Learned estimates of DFT results for materials that may not exist

ML-HSEsol gives YLa7Ca4O16 [Cmce, no. 64] a predicted band gap of 4.8 eV.
ML-r2SCAN gives RbLaO2 [R-3m] an electronic permittivity of 3.5.
ML-r2SCAN predicts that KLu(BH4)4 [P3m1] (remark: without LO-TO splitting) has a highest zone-center phonon of 2622 cm⁻¹.
ML-r2SCAN predicts that PdBa2As2 [C2/m, no. 12] has a formation energy of -1.1 eV per atom.
ML-r2SCAN gives V4Sb2C3 [P-3m1, no. 164] a formation energy of -0.4 eV per atom.
ML-RPBE gives the (010) surface of Mg3Co2Ge3 [Cmcm] an adsorption energy of N by RPBE of 0.3 eV.
ML-r2SCAN gives ZnO(10-10) covered by V3Pd an interface energy of 0.7 J/m².
ML-r2SCAN+rVV10 predicts that amorphous Hf64Al29Ta7 oxide (remark: a learned potential made the glass) has a formation energy of -3.5 eV/atom.
ML-r2SCAN gives ordered Fr3K7.5Li1.5Si13C [P-4m2, no. 115] a mean lattice thermal conductivity with one isotope of each element at 300 K by the Boltzmann equation in r2SCAN of 0.5 W/(m K).
ML-r2SCAN+rVV10 predicts that Ni(001)/NbC(001) (rock salt structure) (remark: this method failed a lab check) has a work of separation of 3.5 J/m².
ML-r2SCAN gives MnSiP5 [P-1] a shear modulus of 111 GPa.
ML-r2SCAN predicts that a V2TiO7(100) slab [Pa-3, no. 205] has an ionization energy of 8.8 eV.